YPbS (space group P4/nmm, No. 129)
functional: ML-r2SCAN+rVV10
E_form: -1.53 eV/atom

stack with a mixed oxide of thorium (75%) and niobium (25%) between amorphous SiO2 and amorphous HfO2
functional: ML-r²SCAN
remark: a learned potential made the glass; this method failed a lab check; the HfO2 is largely crystalline
ΔVth: -0.289 V

Th3Ni3Sb4 (space group I-43d, No. 220)
functional: an ML model of an optimally tuned hybrid with spin-orbit coupling
estimated electronic band gap: 0.62 eV

Mg2BeTe3 (space group Imm2), (100) surface
functional: ML-r²SCAN
specific surface energy: 0.36 J/m2

Rh (111) on top of Ti2N (110) (anti-rutile structure)
functional: ML-r2SCAN+rVV10
remark: this method failed a lab check
work of separation: 4.57 J/m2

Rb2PbCl6 (110) (Fm-3m) deposited on Rb2Te (110) (Fm-3m), lattice match 2
functional: ML-r2SCAN+rVV10
remark: this method failed a lab check
work of separation: 0.57 J/m2

amorphous Si24Ge3Te32Ga41
functional: ML-r2SCAN+D3
remark: a learned potential made the glass
estimated band gap excluding tail states: 1.40 eV

a-Sc39Mo51N10 (2.716 g/cc)
functional: ML-r2SCAN+rVV10
remark: a learned potential made the glass
energy of formation ΔEf: -0.02 eV/atom

Sc3Mo8N16 (space group R-3m, No. 166)
functional: ML-PBEsol
modulus of rigidity: 190 GPa

MgPt7Ge2 (space group I4/mmm)
functional: ML-r²SCAN
modulus of rigidity: 66 GPa

Tl(0001) on Mo-ended Mo3Si(110) (A15 structure)
functional: ML-r2SCAN+rVV10
remark: this method failed a lab check
work of separation: 2.15 J/m2

Ba4Hf8Ga3Sn6 (space group P4mm, No. 99)
functional: ML-r²SCAN
bulk elastic modulus: 49.4 GPa

NaCl (110) (Fm-3m) deposited on Ti5Te4 (110) (I4/m), lattice match 2
functional: ML-r2SCAN+rVV10
remark: this method failed a lab check
work of separation: 0.42 J/m2

HfGe2N4 (space group C2)
functional: ML-r²SCAN
effective mass of a hole (m*h): 1.71 m_0

Ag2ZrSeS2 (space group C2/m, No. 12)
functional: ML-HSEsol
static dielectric constant ε0: 15.1

amorphous 64Bi2O3-36Ta2O5 (mol%)
functional: ML-r²SCAN
remark: a learned potential made the glass
dielectric constant κ (static): 26.9